These notes report only estimates from a machine-learned model of what the named methods would give, not calculations or measurements. Some random noise has been added.

System: the Cu interstitial at the Zr3Si2/Ge(110) interface (remark: an idealized interface); functional: ML-estimated r2SCAN; segregation energy (best interface site versus semiconductor bulk, negative values favour pile-up): about -1.4 eV.
We consider O at an interstitial site at the buried interface of NiB-covered Si(110) (remark: an idealized interface), for which the ML-estimated r2SCAN segregation energy per atom (most stable interface position minus a position inside the semiconductor) is about -1.09 eV.
The segregation energy (energy change on moving the dopant from inside the semiconductor to its most stable interface site) for substitutional Se on the Ge site at the interface between Ir2Si and Ge(110) (remark: an idealized interface), according to ML-estimated r2SCAN, is -2.04 eV.
For reference, the ML-estimated r2SCAN segregation energy (negative when the best interface site is more stable than a site inside the semiconductor) for an extra Na atom between lattice sites located at the Si(110)/PtSn boundary (remark: an idealized interface) is about -2.0 eV.
The segregation energy (minimum dopant energy over interface sites minus its energy within the semiconductor) obtained with ML-estimated r2SCAN for substitutional Be at the buried interface of Yb-covered Si(001) (remark: an idealized interface) is -2.03 eV.
The predicted segregation energy (energy change on moving the dopant from inside the semiconductor to its most stable interface site) for In on the Si sublattice at the buried interface of Ta-covered Si(110) (remark: an idealized interface), using ML-estimated r2SCAN, is -1.3 eV.
For one Ta atom in an interstitial position in the interfacial region of YCu2 (relaxed from COD 2310298)/Si(111) (remark: an idealized interface), ML-estimated r2SCAN gives the solute segregation energy (energy with the dopant at its preferred interface site less that with it in the semiconductor) as -1.71 eV.
For reference, the ML-estimated r2SCAN interface segregation energy for RhBi on Si(001) with one Na atom in an interstitial position at the interface (remark: an idealized interface) is -2.2 eV.
Note on the Ni2Si (Co2Si type)/Ge(111) heterointerface hosting Sb at a site normally held by Ge (remark: an idealized interface): bulk-to-interface transfer energy (dopant energy at the best interface site minus that in the semiconductor) with ML-estimated r2SCAN is about -0.8 eV.
ML-estimated r2SCAN predicts the segregation energy (final minus initial energy as the dopant leaves the semiconductor interior for the best interface site) for Sb substituting for Si at the Cu2As/Si(001) interface (remark: an idealized interface) to be about -0.4 eV.
We report the ML-estimated r2SCAN interfacial dopant segregation energy for the In_Ge substitutional defect at the interface of NiSi on Ge(001) (remark: an idealized interface) as -1.4 eV.
Modelling substitutional Mg located at the Ge(001)/RuO2 boundary (remark: an idealized interface) with ML-estimated r2SCAN, one finds that the interface segregation energy (referenced to the dopant inside the semiconductor, negative if the best interface site attracts it) is -4.1 eV.
